A fitted model's guesses for possibly hypothetical materials (not first-principles results)

When a film of TaIr on AlGaN2(10-10) is calculated with ML-r2SCAN, the interface energy is 1.7 J/m².
We ran ML-r²SCAN+rVV10 on HfO(C2O4) (space group I-4m2) and found that its electron effective mass is 1.6 m_e.
We ran ML-r2SCAN on the (114) surface of Al14V3Sn7Ge7Ru30 (space group I41/amd) and found that its work function is 4.7 eV.
We ran ML-r2SCAN on B-Cu-Ta-W glass (26 at.% Cu, 18 at.% Ta and 11 at.% W, balance B) (remark: a learned potential made the glass; the modulus is about 15% above a fully relaxed glass's) and found that its Young's modulus is 214 GPa.